Approximate values from a learned model (not first-principles results):

We ran ML-r²SCAN+rVV10 with HSE06 band edges on monolayer α-In2Se3 (tetrahedral In down) on Ru(10-11) (remark: this method failed a lab check) and found that its n-type SBH is 0.25 eV. When orthorhombic Cs2NaRuF6 (No. 62) is calculated with ML-DFT (r2SCAN), the predicted energy gap is 0.85 eV. When ScZn/InAlAs2 (001) is calculated with ML-DFT (r2SCAN), the interface energy E_int is -0.55 J m⁻². We ran ML-r²SCANh on monoclinic Ag2Ga2Se3O (No. 5) and found that its ion-clamped dielectric constant is 6.41.